Surrogate-model predictions

With ML-HSE06, we obtain for Mo on Ga's site next to interstitial N in zinc-blende GaAs in F-43m (remark: shallow levels aren't counted) an acceptor ionization energy (−1/0) of 1.16 eV. With ML-predicted HSE06, we obtain for the complex formed by a chlorine interstitial defect and gallium-site lithium in β-gallia in C2/m a complex binding energy (> 0 is attractive) for Li_Ga⁻² + Clᵢ⁰ → (Li_Ga-Clᵢ)⁻² of 0.87 eV. With ML-predicted r²SCAN, we obtain for He migration by the interstitial mechanism in CoSi2 in Fm-3m (fluorite-type) a migration barrier of 0.28 eV. Calculations on O on Ge's site next to interstitial Be in zinc-blende SiGe in F-43m (an ordered alloy) with ML-HSE06 (remark: shallow levels aren't counted) yield an acceptor ionization energy (−1/0) of 1.08 eV. Calculations on the complex formed by a nitrogen interstitial defect and gallium-site sodium in GaSb (gallium antimonide) with surrogate HSE06 yield a complex binding energy (> 0 is attractive) for Na_Ga⁻² + Nᵢ⁺¹ → (Na_Ga-Nᵢ)⁻¹ of 0.91 eV. Calculations on W on Si's site next to interstitial Hf in HfSiO4 in I41/amd with ML-HSE06 yield a complex binding energy (> 0 is attractive) for neutral pair from neutral constituents of 3.11 eV. Calculations on Pt migration by the interstitial mechanism in La2O3 in P-3m1 (hexagonal, charge +1) with ML-estimated r²SCAN yield a migration barrier of 1.21 eV. Calculations on the complex formed by the silicon self-interstitial and silicon-site arsenic in alpha-quartz silicon dioxide in P3₂21 with surrogate HSE06 yield a complex binding energy (> 0 is attractive) for As_Si⁻¹ + Siᵢ⁰ → (As_Si-Siᵢ)⁻¹ of 2.18 eV. Calculations on the complex formed by a fluorine interstitial defect and a copper interstitial defect in Si (silicon) with surrogate HSE06 yield a complex binding energy (> 0 is attractive) for neutral pair from neutral constituents of 1.43 eV. Calculations on the complex formed by a cobalt interstitial defect and a missing oxygen atom in θ-aluminium oxide in C2/m with surrogate HSE06 (remark: shallow levels aren't counted) yield a transition level ε(+2/+3) measured down from the CBM of 4.03 eV. With surrogate HSE06, we obtain for the complex formed by a vanadium interstitial defect and substitutional sulfur in C (carbon) in Fd-3m (remark: shallow levels aren't counted) a transition level ε(+2/+3) measured from the VBM of 0.62 eV. With estimated HSE06, we obtain for the complex formed by zinc-site lithium and indium-site beryllium in InGaZnO₄ (IGZO) in P2/m (long-range-ordered alloy) a complex binding energy (> 0 is attractive) for neutral pair from neutral constituents of 0.55 eV. Calculations on Ga on Si's site next to vanadium (V, which isn't a vacancy) on C's site in 4H-SiC in P63mc with ML-predicted HSE06 yield a complex binding energy (> 0 is attractive) for Ga_Si⁻¹ + vanadium_C⁺¹ → (Ga_Si-vanadium_C)⁰ of 1 eV. With surrogate HSE06, we obtain for the complex formed by boron-site tungsten and boron-site indium in c-boron nitride (remark: shallow levels aren't counted) a transition level ε(+1/+2) measured from the VBM of 2.51 eV. Calculations on the complex formed by indium-site tin and indium-site lithium in c-indium sesquioxide with ML-HSE06 yield a complex binding energy (> 0 is attractive) for Li_In⁰ + Sn_In⁺¹ → (Li_In-Sn_In)⁺¹ of 0.28 eV. Calculations on gallium diffusing interstitially in rhombohedral lanthanum aluminum oxide in R-3c (q = +3) with ML-predicted r²SCAN yield a migration barrier of 1.11 eV. With ML-predicted HSE06, we obtain for the complex formed by substitutional beryllium and substitutional arsenic in Ge (germanium) a complex binding energy (> 0 is attractive) for As_Ge⁺¹ + Be_Ge⁻² → (As_Ge-Be_Ge)⁻¹ of 0.74 eV. Calculations on the complex formed by oxygen-site carbon and germanium-site aluminum in hexagonal germanium oxide with ML-estimated HSE06 yield a complex binding energy (> 0 is attractive) for neutral pair from neutral constituents of 1.87 eV. With estimated HSE06, we obtain for Ca on Ga's site next to Ti on Ga's site in wurtzite GaN in P63mc (remark: shallow levels aren't counted) a transition level ε(0/+1) measured from the VBM of 0.13 eV. With ML-predicted HSE06, we obtain for the gallium–vacancy pair moving on the phosphorus sublattice in InP (indium(III) phosphide) (q = -1) a migration barrier of 2.32 eV. Calculations on the complex formed by boron-site sodium and boron-site beryllium in zincblende boron arsenide with ML-predicted HSE06 (remark: shallow levels aren't counted) yield an acceptor ionization energy (−1/0) of 0.33 eV. Calculations on the complex formed by a nitrogen interstitial defect and oxygen-site nitrogen in monoclinic hafnium dioxide in P2₁/c with ML-HSE06 yield a complex binding energy (> 0 is attractive) for N_O⁻¹ + Nᵢ⁻³ → (N_O-Nᵢ)⁻⁴ of -0.56 eV. Calculations on the complex formed by tungsten-site lutetium and tungsten-site cadmium in 2H-tungsten diselenide in P6₃/mmc with surrogate HSE06 (remark: shallow levels aren't counted) yield an acceptor ionization energy (−1/0) of 0.45 eV. With ML-estimated HSE06, we obtain for the complex formed by zirconium-site iron and silicon-site barium in ZrSiO₄ (zirconium orthosilicate) in I4₁/amd a complex binding energy (> 0 is attractive) for Ba_Si⁻² + Fe_Zr⁻¹ → (Ba_Si-Fe_Zr)⁻³ of 0.06 eV. With ML-estimated r²SCAN, we obtain for Be migration by the interstitial mechanism in Y3Al5O12 in Ia-3d (garnet, charge +2) a migration barrier of 0.86 eV. Calculations on Si on W's site next to interstitial Cr in 2H-WS2 in P63/mmc with ML-estimated HSE06 (remark: shallow levels aren't counted) yield a transition level ε(−1/0) measured down from the CBM of 0.04 eV. Calculations on argon diffusing interstitially in ordered ferroelectric Hf₀.₅Zr₀.₅O₂ in Pc (q = 0) with ML-predicted r²SCAN yield a migration barrier of 1.54 eV. Calculations on the complex formed by cadmium-site yttrium and cadmium-site beryllium in CdTe (cadmium telluride) with estimated HSE06 yield a complex binding energy (> 0 is attractive) for neutral pair from neutral constituents of 0.11 eV. Calculations on C on Zn's site next to Mg on Zn's site in zinc-blende ZnSe in F-43m with ML-predicted HSE06 yield a complex binding energy (> 0 is attractive) for C_Zn⁻² + Mg_Zn⁰ → (C_Zn-Mg_Zn)⁻² of 0.31 eV. Calculations on Ag on Mg's site next to Ti on Mg's site in MgO in Fm-3m with estimated HSE06 (remark: shallow levels aren't counted) yield a transition level ε(−1/0) measured down from the CBM of 1.15 eV. With estimated HSE06, we obtain for the complex formed by a copper interstitial defect and silicon-site antimony in sinoite (disilicon dinitride oxide) a complex binding energy (> 0 is attractive) for Sb_Si⁻¹ + Cuᵢ⁻¹ → (Sb_Si-Cuᵢ)⁻² of 0.85 eV. Calculations on nitrogen diffusing interstitially in tetragonal strontium titanium oxide in I4/mcm (q = -3) with ML-predicted HSE06 yield a migration barrier of 1.74 eV.